Machine-learning estimates (not first-principles results).

When Sr2MoSnO6 in I4/mmm is calculated with ML-r2SCAN+U and PBEsol+U, the ε(0) is 23.0.